Estimates, from a fitted model

# ML-estimated dielectric constant; ML-estimated band gap energy [eV]; ML-estimated incompressibility [GPa]; ML-estimated volume per atom [Å³]; ML-estimated elastic modulus [gigapascals]
Sr$_3$ZnO$_4$, 13.1 4.23 101 15.4 134
Ca$_2$TiSeO$_6$, 25.6 3.57 75 13.3 110
HoTiPO$_6$, 15.1 3.64 135 11.8 174
Na3SrNb2O9, 12.5 3.97 65 14.6 83
Mg0.68Zn0.32O, 12.5 5.45 158 9.6 255
BaDy$_2$Al$_2$O$_7$, 16.1 5.66 162 12.2 233
Ca$_{0.69}$Sr$_{0.31}$MnO$_3$, 36.4 1.47 175 10.7 247
Ba2SnP2, 18.7 0.82 40.0 31 60
Cd$_2$Sb$_2$Se$_3$O$_2$, 45.7 1.61 39.8 22 45.8
thulium tantalate (TmTaO$_4$), 16.8 5.08 169 12.0 193
Mo3SeO8 [P-1], 12.6 1.77 42.1 14.8 62
Ba$_2$La$_{0.95}$Yb$_{0.05}$TaCe$_{0.018}$O$_{6.036}$, 40.5 4.23 129 16.1 137
K$_3$LaSc$_3$FeO$_9$, 16.4 3.00 110 14.5 133
La$_{0.4}$Ca$_{0.6}$MnO$_3$, 29.3 1.47 168 11.0 217
Cu$_3$AsF$_{11}$, 5.2 3.78 30.6 12.6 49.2
LiCdSb, 18.9 0.62 41.4 24 59
KSe$_3$, 10.1 1.61 15.7 29 24.0
TbSc0.75In0.25O3, 22.0 4.96 171 12.8 207
AgNiAsO4 [P31c], 8.7 2.74 92 12.1 88
Eu$_4$Ge$_2$S$_3$O$_7$ [I4$_1$/amd, #141], 13.0 2.26 104 15.8 115